Calculated results with some random noise added

α-Al2O3, nearest-neighbour pair of C on the Al sublattice and substitutional C on the O site by approximate HSE06 (remark: a level of C_Al–C_O may be missing) → binding energy at E_F = mid-gap 4.78 eV
MgO (Fm-3m), Al replacing a Mg atom paired with a Sc_Mg substitution by approximate HSE06 → neutral binding energy -0.27 eV
alpha-quartz GeO2 (P3121), N_O-H_i complex by approximate HSE06 → binding energy (positive if they attract) (between neutral defects) 5.08 eV
InGaZnO4 (P2/m), vacancy on the In sublattice as a nearest neighbour of one Li atom in place of a host Zn atom, an ordered alloy by approximate HSE06 (remark: Li_Zn–v_In can rearrange into a lower defect) → fixed-charge binding energy for Li_Zn(-1) + v_In(-2) → Li_Zn–v_In(-3) -0.18 eV
β-Si3N4, C atom occupying a Si site paired with a Ti atom occupying a Si site by approximate HSE06 → binding energy of the 0 complex 0.25 eV
tungstenite (WS2) (P63/mmc), O_S-Re_W pair by approximate HSE06 (remark: the donor level of Re_W is probably too deep) → binding energy (positive if they attract) (O_S(0) + Re_W(0) → O_S–Re_W(0)) -0.15 eV
cubic diamond (C), As-on-C substitution with the V_C defect as its nearest neighbour by approximate HSE06 → binding energy (positive if they attract) (As_C(+1) + v_C(-2) → As_C–v_C(-1)) 10.23 eV
wurtzite ZnO, Ga_Zn-N_O pair by approximate HSE06 → binding energy (positive if they attract) (Ga_Zn(+1) + N_O(-1) → Ga_Zn–N_O(0)) 0.44 eV
alpha-quartz SiO2 (P3221), Ga_Si-Hf_Si pair by approximate HSE06 (remark: Ga_Si–Hf_Si(-1) is lower with its parts further apart) → Fermi-level-dependent binding energy at the conduction band's bottom -0.31 eV
hexagonal La2O3 (P-3m1), F_O-N_O complex by approximate HSE06 (remark: F_O–N_O(+3) has rearranged away from the named sites; the host may rearrange around F_O–N_O(+3); the host may rearrange around N_O(+2)) → complex binding energy, F_O(+1) + N_O(+2) → F_O–N_O(+3) -0.45 eV
monoclinic ZrO2, vacancy on the oxygen site beside a Hf_Zr substitution by approximate HSE06 → charge-neutral pair binding energy 0.03 eV
bixbyite Sc2O3, Al_Sc-Zr_Sc complex by approximate HSE06 → complex binding energy for total charge +1 -0.07 eV